| formula | method | remark | Schottky barrier Φp [eV] |
|---|---|---|---|
| MoB on an AlGaN₂(101̄0) substrate | ML-r²SCAN with HSE06 band edges | this method failed a lab check | 2.45 |
| VAu₂ on a diamond(001) substrate | ML-r²SCAN with HSE06 band edges | this method failed a lab check | 1.16 |
| TaPd₃ on an AlSb(110) substrate | ML-r²SCAN with HSE06 band edges | this method failed a lab check | 0.58 |
| NiB on a ZnO(101̄0) substrate | ML-r²SCAN with HSE06 band edges | this method failed a lab check | 2.54 |
| WN on a SiGe(110) substrate | ML-r²SCAN with HSE06 band edges | this method failed a lab check | 0.40 |
| TaPt₃ on a Si(001) substrate | ML-r²SCAN with HSE06 band edges | this method failed a lab check | 0.48 |
| Ni3Sn4 on InAlP2(001) | ML-r²SCAN with HSE06 band edges | this method failed a lab check | 1.01 |
| Ni₂Ga₃ on an AlGaN₂(0001̄) substrate | ML-r²SCAN with HSE06 band edges | this method failed a lab check | 2.14 |
| ZrNi3 on AlP(110) | ML-r²SCAN with HSE06 band edges | this method failed a lab check | 1.61 |
| LaGa2 on AlGaN2(10-10) | ML-r²SCAN with HSE06 band edges | this method failed a lab check | 2.44 |
| HfAl₃ on a diamond(110) substrate | ML-r²SCAN with HSE06 band edges | this method failed a lab check | 0.95 |
| Zr₂Si on a BAs(001) substrate | ML-r²SCAN with HSE06 band edges | this method failed a lab check | 0.69 |
| Zr₃Cu₄Si₂ on an AlSb(110) substrate | ML-r²SCAN with HSE06 band edges | this method failed a lab check | 0.75 |
| ZrNi on a Ge(001) substrate | ML-r²SCAN with HSE06 band edges | this method failed a lab check | 0.22 |
| Re₃B on an AlGaN₂(101̄0) substrate | ML-r²SCAN with HSE06 band edges | this method failed a lab check | 2.58 |
| Ni₄B₃ on a 3C-SiC(110) substrate | ML-r²SCAN with HSE06 band edges | this method failed a lab check | 1.60 |